Estimates from a network trained on simulations for materials that may not exist (not calculations):

Task: estimate the ML-r2SCAN with HSE06 band edges result for Pd2Ge/c-BN(110) (remark: this method failed a lab check).
Answer: electron injection barrier 2.6 eV